Estimated by a model fitted to DFT

formula & functional & remark & ideal work of separation [J m-2] \\
\hline
HfTe$_3$ (001) on Li$_2$S (111) & ML-predicted r2SCAN+rVV10 & this method failed a lab check: work of separation & 0.33 \\
AuI (001) on BeO (10-10) & ML-predicted r2SCAN+rVV10 & - & 0.29 \\
NbAu$_2$ (11-20) on RbDyO$_2$ (10-11) & ML-predicted r2SCAN+rVV10 & this method failed a lab check: work of separation & 1.21 \\
Ti$_3$SiC$_2$ (0001) on BP (100) & ML-predicted r2SCAN+rVV10 & this method failed a lab check: work of separation & 4.25 \\
interface between In (101) and Ta-terminated ε-TaN-structured TaN (0001) & ML-predicted r2SCAN+rVV10 & this method has passed no lab check, and failed one on pairs that react & 3.48 \\
Fm-3m LaTe(100) on P63/mmc Mo2GaC(10-12) & ML-predicted r2SCAN+rVV10 & - & 2.02 \\
DyH$_2$ (111) on FeF$_2$ (001) & ML-predicted r2SCAN+rVV10 & this method failed a lab check: work of separation & 2.2 \\
Mo$_2$C (101) on Cu$_2$GeTe$_3$ (101) & ML-predicted r2SCAN+rVV10 & - & 2.88 \\
Nb$_3$S$_4$ (10-10) on ZnTe (110) & ML-predicted r2SCAN+rVV10 & this method failed a lab check: work of separation & 0.83 \\
interface between RuAl (110) and SrVO$_3$ (110) & ML-predicted r2SCAN+rVV10 & this method has passed no lab check, and failed one on pairs that react & 1.8 \\
TlSbTe$_2$ (10-14) on La$_4$O$_4$Se$_3$ (110) & ML-predicted r2SCAN+rVV10 & - & 0.8 \\
InBO$_3$ (10-11) on cubic C (110) & ML-predicted r2SCAN+rVV10 & - & 1.42 \\